Surrogate-model predictions

Crystal  Space group  Case  Method  Result
tungstenite (WS<sub>2</sub>)  No. 194  vacancy–Si complex (V<sub>S</sub>–Si<sub>W</sub>)  ML-predicted HSE06 hybrid DFT  binding energy (positive if they attract) (Fermi level at the valence band's top) 0.38 eV
rutile SnO<sub>2</sub>  No. 136  O–As complex (O<sub>Sn</sub>–As<sub>Sn</sub>)  ML-predicted HSE06 hybrid DFT  binding energy (positive if they attract) (As_Sn(+1) + O_Sn(-1) → As_Sn–O_Sn(0)) 1 eV
2H-WSe2  P63/mmc  As on Se's site next to Be on W's site  estimated HSE06 hybrid DFT  binding energy (positive if they attract) (As_Se(0) + Be_W(0) + h⁺ → As_Se–Be_W(+1)) 0.76 eV
monoclinic HfO<sub>2</sub>  -  vacancy–Al complex (V<sub>Hf</sub>–Al<sub>Hf</sub>)  ML-HSE06 hybrid DFT  binding energy (positive if they attract) (between neutral defects) 1.17 eV
rutile GeO2  P42/mnm  Cu on Ge's site next to interstitial Cr  ML-HSE06 hybrid DFT  binding energy (positive if they attract) (Cu_Ge(-1) + Cr_i(+3) → Cu_Ge–Cr_i(+2)) 2.53 eV
zinc-blende InP  F-43m  Ga on P's site next to a vacancy of In  ML-HSE06 hybrid DFT  binding energy (positive if they attract) (Ga_P(+1) + v_In(0) → Ga_P–v_In(+1)) 3.31 eV
α-Al<sub>2</sub>O<sub>3</sub>  No. 167  Li–H complex (Li<sub>i</sub>–H<sub>i</sub>)  surrogate HSE06 hybrid DFT  binding energy (positive if they attract) (H_i(-1) + Li_i(+1) → H_i–Li_i(0)) 1.07 eV
beta-Si3N4  P63/m  Ba on Si's site next to interstitial N  surrogate HSE06 hybrid DFT  binding energy (positive if they attract) (Ba_Si(-1) + N_i(0) → Ba_Si–N_i(-1)) 2.16 eV
monoclinic ZrO2  P21/c  interstitial F next to interstitial O  ML-HSE06 hybrid DFT  binding energy (positive if they attract) (F_i(-1) + O_i(0) → F_i–O_i(-1)) 0.32 eV
wurtzite AlN  P63mc  Na on Al's site next to interstitial Na  ML-estimated HSE06 hybrid DFT  binding energy (positive if they attract) (Na_Al(-1) + Na_i(+1) → Na_Al–Na_i(0)) 1.17 eV
h-BN  -  vacancy–Fe complex (V<sub>B</sub>–Fe<sub>B</sub>)  estimated HSE06 hybrid DFT  binding energy (positive if they attract) (Fe_B(0) + v_B(-1) → Fe_B–v_B(-1)) 2.15 eV
diamond-cubic Ge  -  Ni–As complex (Ni<sub>i</sub>–As<sub>Ge</sub>)  ML-estimated HSE06 hybrid DFT  binding energy (positive if they attract) (As_Ge(+1) + Ni_i(0) → As_Ge–Ni_i(+1)) -0.01 eV
zircon-type HfSiO<sub>4</sub>  -  Y–Se complex (Y<sub>Hf</sub>–Se<sub>O</sub>)  surrogate HSE06 hybrid DFT  binding energy (positive if they attract) (between neutral defects) 1.86 eV
c-Si  -  Ni–P complex (Ni<sub>i</sub>–P<sub>Si</sub>)  ML-HSE06 hybrid DFT  binding energy (positive if they attract) (P_Si(+1) + Ni_i(0) → P_Si–Ni_i(+1)) -0.08 eV
ZrHfO<sub>4</sub>  No. 7  Mn–vacancy complex (Mn<sub>i</sub>–V<sub>O</sub>), an ordered alloy  surrogate HSE06 hybrid DFT  binding energy (positive if they attract) (v_O(+2) + Mn_i(+5) → v_O–Mn_i(+7)) -0.6 eV
rhombohedral AlLaO<sub>3</sub>  -  Nb–N complex (Nb<sub>La</sub>–N<sub>O</sub>)  ML-predicted HSE06 hybrid DFT  binding energy (positive if they attract) (N_O(-1) + Nb_La(-1) → N_O–Nb_La(-2)) 0.25 eV
C  Fd-3m  F on C's site next to Ge on C's site  ML-HSE06 hybrid DFT  binding energy (positive if they attract) (F_C(-2) + Ge_C(0) → F_C–Ge_C(-2)) 3.34 eV
tetragonal SnO  -  F–Cl complex (F<sub>O</sub>–Cl<sub>O</sub>)  ML-predicted HSE06 hybrid DFT  binding energy (positive if they attract) (between neutral defects) -0.12 eV
zincblende AlAs  -  Zn–Cu complex (Zn<sub>Al</sub>–Cu<sub>Al</sub>)  ML-HSE06 hybrid DFT  binding energy (positive if they attract) (Cu_Al(-1) + Zn_Al(-1) → Cu_Al–Zn_Al(-2)) -0.25 eV
cubic BAs  -  Si–Ag complex (Si<sub>As</sub>–Ag<sub>B</sub>)  ML-predicted HSE06 hybrid DFT  binding energy (positive if they attract) (Ag_B(-1) + Si_As(-1) → Ag_B–Si_As(-2)) -0.18 eV
hexagonal La2O3  P-3m1  Si on La's site next to Ti on La's site  ML-predicted HSE06 hybrid DFT  binding energy (positive if they attract) (Si_La(+1) + Ti_La(0) → Si_La–Ti_La(+1)) 0.3 eV
c-In<sub>2</sub>O<sub>3</sub>  -  F–Y complex (F<sub>i</sub>–Y<sub>In</sub>)  estimated HSE06 hybrid DFT  binding energy (positive if they attract) (Fermi level at mid-gap) 0.5 eV
zinc-blende GaSb  F-43m  Be on Ga's site next to interstitial Cu  estimated HSE06 hybrid DFT  binding energy (positive if they attract) (Fermi level at the conduction band's bottom) 0.36 eV
2H-MoS<sub>2</sub>  -  H–As complex (H<sub>i</sub>–As<sub>Mo</sub>)  estimated HSE06 hybrid DFT  binding energy (positive if they attract) (between neutral defects) 1.87 eV
wurtzite GaN  -  Te–Mg complex (Te<sub>N</sub>–Mg<sub>Ga</sub>)  estimated HSE06 hybrid DFT  binding energy (positive if they attract) (Mg_Ga(0) + Te_N(+2) + h⁺ → Mg_Ga–Te_N(+3)) 1.8 eV
zincblende GaAs  -  Sr–Mn complex (Sr<sub>Ga</sub>–Mn<sub>Ga</sub>)  estimated HSE06 hybrid DFT  binding energy (positive if they attract) (Mn_Ga(0) + Sr_Ga(-1) → Mn_Ga–Sr_Ga(-1)) 0.21 eV
zinc-blende GaP  F-43m  S on P's site next to a vacancy of Ga  ML-predicted HSE06 hybrid DFT  binding energy (positive if they attract) (between neutral defects) 2.82 eV
MgO  No. 225  N–Cl complex (N<sub>i</sub>–Cl<sub>O</sub>)  surrogate HSE06 hybrid DFT  binding energy (positive if they attract) (between neutral defects) 3.9 eV
β-Ga<sub>2</sub>O<sub>3</sub>  -  N–As complex (N<sub>O</sub>–As<sub>Ga</sub>)  ML-estimated HSE06 hybrid DFT  binding energy (positive if they attract) (As_Ga(+2) + N_O(+1) → As_Ga–N_O(+3)) -0.53 eV
anatase TiO<sub>2</sub>  No. 141  Cu–C complex (Cu<sub>i</sub>–C<sub>Ti</sub>)  ML-predicted HSE06 hybrid DFT  binding energy (positive if they attract) (between neutral defects) 0.98 eV